Estimated by a model fitted to DFT

- ferroelectric orthorhombic hafnia, P_Hf–Sr_Hf: ML-predicted DFT-HSE06 binding energy (positive if they attract) (between neutral defects) 4.3 eV